Estimates for ideal, clean interfaces

ML-r2SCAN+rVV10 gives the AgCl(100) [Fm-3m]/LaInO3(100) [Pnma] interface a work of separation W_sep of 0.85 J/m2.

ML-r2SCAN+rVV10 gives P4/nmm BiOF(001) on C2/m GaTe(20-1) a work of separation W_sep of 0.23 J/m2.

ML-r2SCAN+rVV10 gives P63/mmc Re(10-10) on Cmcm FeAl6(111) a work of separation W_sep of 4.1 J/m2.

ML-r2SCAN+rVV10 predicts that the Pd3B(001) [Pnma]/BiVO4(010) [Pbcn] interface (remark: this method failed a lab check: work of separation) has a work of separation W_sep of 1.07 J/m2.

ML-r2SCAN+rVV10 gives the AuZn(100) [Pm-3m]/Mo3Ge(100) [Pm-3n] interface a work of separation W_sep of 3.48 J/m2.

ML-r2SCAN+rVV10 gives an Y(0001) coating on X1 oxyorthosilicate-type La2SiO5(100) (remark: this method failed a lab check: a work of adhesion's change between two substrates) a work of separation W_sep of 1.42 J/m2.

ML-r2SCAN+rVV10 predicts that the TaN(10-10) [P-62m]/LaPd3(100) [Pm-3m] interface has a work of separation W_sep of 3.42 J/m2.

ML-r2SCAN+rVV10 predicts that the PdHg(101) [P4/mmm]/NiAs(10-11) [P6_3/mmc] interface has a work of separation W_sep of 2.01 J/m2.

ML-r2SCAN+rVV10 gives P4/mmm NbIr(100) on I-42d CuAlSe2(110) (remark: this method failed a lab check: work of separation) a work of separation W_sep of 2.56 J/m2.

ML-r2SCAN+rVV10 predicts that an Al(001) coating on rutile-type SnO2(101) (remark: this method failed a lab check: a work of adhesion's change between two substrates) has a work of separation W_sep of 2.75 J/m2.

ML-r2SCAN+rVV10 gives a Sr(001) coating on CuAl2-type W2B(101) (remark: this method has passed no lab check, and failed one on pairs that react) a work of separation W_sep of 2.19 J/m2.

ML-r2SCAN+rVV10 predicts that the Rh(111) [Fm-3m]/YPt2(100) [Fd-3m] interface has a work of separation W_sep of 3.65 J/m2.

ML-r2SCAN+rVV10 predicts that the Y2C(0001) [R-3m]/Os(10-11) [P6_3/mmc] interface has a work of separation W_sep of 3.89 J/m2.

ML-r2SCAN+rVV10 predicts that P-6m2 NbN(10-11) on Cmce CoGe2(201) has a work of separation W_sep of 3.42 J/m2.

ML-r2SCAN+rVV10 predicts that P4/mmm FePt(001) on Fm-3m Na2S(110) (remark: this method failed a lab check: work of separation) has a work of separation W_sep of 1.45 J/m2.

ML-r2SCAN+rVV10 predicts that the Ag(110) [Fm-3m]/ScB12(110) [Fm-3m] interface has a work of separation W_sep of 2.45 J/m2.

ML-r2SCAN+rVV10 predicts that the Ni3C(10-14) [R-3c]/MgSb2O6(001) [P4_2/mnm] interface (remark: this method failed a lab check: work of separation) has a work of separation W_sep of 2.94 J/m2.

ML-r2SCAN+rVV10 gives the TiC(100) [Fm-3m]/Pt(100) [Fm-3m] interface a work of separation W_sep of 3.78 J/m2.

ML-r2SCAN+rVV10 predicts that P213 CoSi(110) on Fm-3m BaS(100) (remark: this method failed a lab check: work of separation) has a work of separation W_sep of 0.71 J/m2.

ML-r2SCAN+rVV10 predicts that the TmIn3(110) [Pm-3m]/Ti(0001) [P6_3/mmc] interface has a work of separation W_sep of 2.92 J/m2.

ML-r2SCAN+rVV10 predicts that Pnma Ir3Si4(100) on P63/mmc Cr2AlC(0001) has a work of separation W_sep of 4.34 J/m2.

ML-r2SCAN+rVV10 gives the Zr5Te4(110) [I4/m]/SrHg(100) [Pm-3m] interface a work of separation W_sep of 1.05 J/m2.

ML-r2SCAN+rVV10 gives the NdHg(111) [Pm-3m]/AlN(0001)B [P6_3mc] interface (remark: this method failed a lab check: work of separation) a work of separation W_sep of 2.64 J/m2.

ML-r2SCAN+rVV10 gives the Mo(110) [Im-3m]/ZnTe(100) [F-43m] interface (remark: this method failed a lab check: work of separation) a work of separation W_sep of 2.12 J/m2.